Approximate values from a learned model (not first-principles results)

triclinic Sc₂Cu₈Si₃Ni₁₂B₂C₃ (P1)
functional: ML-DFT (r2SCAN)
bulk modulus B0: 190 GPa